Estimates, from a fitted model

For each compound: ML-estimated band gap E_g [eV]; ML-estimated highest phonon frequency [cm⁻¹]; ML-estimated shear modulus μ [GPa]; ML-estimated polycrystalline Young's modulus [gigapascals]; ML-estimated bulk modulus B [GPa]
AsTeTm (space group #139) 0.52, 216, 43, 106, 75
NiO6SSr2 4.07, 1055, 44, 112, 105
Cs0.6Rb0.4SnI3 1.39, 108, 7.1, 18.3, 13.3
CsGaIrSe2S2 1.53, 399, 16, 41.6, 27.1
Ho3LuS6 2.24, 341, 36, 92, 78
Mg2.4Sr3.6TeSe5 3.10, 264, 27, 67, 45.8
B2Cl8Mg 6.95, 836, 5.9, 15.0, 10.7
CuBi0.92Cr0.08SO (space group #129) 1.07, 490, 37, 90, 88